Surrogate-model predictions

formula	symmetry	system	theory	result
diamond	-	Mg_C-K_i complex	ML-predicted HSE06	energy released by the reaction Mg_C(0) + K_i(+1) → Mg_C–K_i(+1) 2.4 eV
wurtzite GaN	-	Al at a Ga site next to Hf on the Ga site	ML-predicted HSE06	binding energy, neutral complex from neutral partners 0.02 eV
cubic Y2O3	-	Be on Y's site next to Si on O's site	ML-predicted HSE06	energy released by the reaction Be_Y(-1) + Si_O(-1) → Be_Y–Si_O(-2) 1.31 eV
InGaZnO4	P2/m	Al on Zn's site next to Nb on Ga's site, an ordered alloy	ML-HSE06	pair binding energy for a Fermi level at mid-gap -0.54 eV
tetragonal SrTiO3	I4/mcm	Ga substituting for Ti directly beside F on the O sublattice	estimated HSE06	complex binding energy for total charge +1 0.1 eV
monoclinic ZrO2	P21/c	substitutional La on the Zr site next to the B-on-Zr substitution	ML-estimated HSE06	binding energy of the 0 complex 1.89 eV
alpha-quartz SiO2	-	single Y atom replacing Si in the first coordination shell of Al occupying one Si site	ML-HSE06	pair binding energy (Al_Si(-1) + Y_Si(0) → Al_Si–Y_Si(-1)) 0.6 eV
corundum (Al2O3)	-	Ga occupying one Al site as a nearest neighbour of substitutional Cd on the Al site	ML-predicted HSE06	charge-neutral pair binding energy 0.05 eV
bulk hexagonal BN	-	strontium substituting for boron beside aluminum in place of one boron atom	ML-estimated HSE06	pair binding energy for a Fermi level at the valence band's top 1.16 eV
MgO	Fm-3m	Y_Mg-V_O complex	estimated HSE06	binding energy when E_F lies at the conduction band's bottom 0.95 eV
cubic GaP	-	nearest-neighbour pair of In on the Ga sublattice and the Cu_i defect	surrogate HSE06	fixed-charge binding energy for In_Ga(0) + Cu_i(+1) → In_Ga–Cu_i(+1) 0.09 eV
HfZrO4	Pc	Cu on Hf's site next to N on O's site, an ordered alloy	estimated HSE06	binding energy for all-neutral constituents 3.43 eV